# A fitted model's guesses for known or invented materials (not first-principles results)

When SeTeTi (P-3m1) is calculated with ML-r2SCAN+rVV10, the bulk modulus B0 is 33.1 GPa.
We ran ML-DFT-r2SCAN on CdMgSeTe (R3m) (at 300 K) and found that its isotopically pure lattice thermal conductivity is 7.3 W/m-K.
We ran ML-DFT-r2SCAN on Tc in Ti at 600 K and found that its intergranular segregation free energy is -0.44 eV.
We ran ML-r2SCAN+rVV10 with HSE06 band edges on cubic TiC(100)/cubic ScF3(110) (remark: this method failed a lab check) and found that its n-SBH is 2.44 eV.